Estimates, from a fitted model

Columns: ML-estimated band gap [eV]; ML-estimated formation enthalpy [eV per atom]; ML-estimated Debye temperature [K]
Tl<sub>4</sub>PbS<sub>3</sub> 0.85 -0.38 122
Sr2TbVO6 2.70 -3.26 419
EuK<sub>2</sub>S<sub>5</sub>Sn 1.92 -1.39 204
K2NaPO4 6.16 -2.52 382
Na<sub>1.7</sub>K<sub>0.3</sub>SO<sub>4</sub> 7.19 -2.07 426
SrTm<sub>2</sub>In<sub>4</sub>Te<sub>4</sub>Se<sub>6</sub> 1.45 -1.12 179
Rb3Sn2Br7 2.43 -1.39 131
NaZn<sub>0.32</sub>Cd<sub>3.68</sub>P<sub>3</sub> 1.12 -0.29 238
TlCeSe<sub>2</sub> 1.56 -1.56 173
Ca<sub>6</sub>MnO<sub>8</sub> (Fm-3m) 2.90 -3.04 604
BrFe 2.55 -0.57 165
K4AgSb2Cl12 2.32 -1.47 176
Na<sub>1.8</sub>Cs<sub>0.2</sub>MnGeO<sub>4</sub> 3.19 -2.08 373
As0.6P0.4 0.21 -0.02 258
Rb2.4Tl0.6ScCl6 4.52 -2.22 182
TmLiSe<sub>2</sub> 2.86 -1.90 249
TlHg3Sb2I3 1.51 -0.29 107
FeIn<sub>0.8</sub>As<sub>3.2</sub>S<sub>7</sub> 1.23 -0.34 246
Zn<sub>0.3</sub>Ga<sub>0.45</sub>P<sub>0.7</sub>S<sub>0.55</sub> 1.70 -0.62 348
Nb<sub>0.8</sub>Ta<sub>0.2</sub>O<sub>2</sub>F 3.31 -3.05 347
WO2.8F0.2 3.25 -2.21 365
K<sub>7</sub>Bi<sub>3</sub>S<sub>8</sub> 2.00 -1.01 181
Ce<sub>2</sub>NiSiO<sub>6</sub> 2.44 -3.21 461
Ba<sub>8</sub>Sn<sub>4</sub>Te<sub>15</sub> 0.93 -1.26 138
TbMg<sub>2</sub>RuO<sub>6</sub> (P2<sub>1</sub>/c) 1.29 -2.60 518
YScFe<sub>2</sub>O<sub>6</sub> 1.86 -2.83 561
Fe1.5Ga0.5O3 (R-3c) 2.25 -1.82 583
Ca<sub>3</sub>Mg<sub>2</sub>Cl<sub>7</sub>N 5.19 -2.31 313
EuTb2O4 2.34 -3.70 363
GdCo<sub>2</sub>Bi<sub>0.92</sub>B<sub>0.08</sub>O<sub>6</sub> 1.50 -1.96 379
K2H3C3I3O4 3.41 -0.93 161
SbBr 1.12 -0.40 134